PdCu3Au4 [P4/mmm] by ML-DFT (r2SCAN) → stiffness matrix element C44 61.9 GPa
PtGe11O24 [C2/c] by ML-DFT (r2SCAN) → stiffness matrix element C44 150.4 GPa
Ba2ScZn [Amm2] by ML-DFT (r2SCAN) → stiffness matrix element C44 8.6 GPa
C6H10Co4Cl4N8S2 [P-1] by ML-r²SCAN+rVV10 → stiffness matrix element C44 10.4 GPa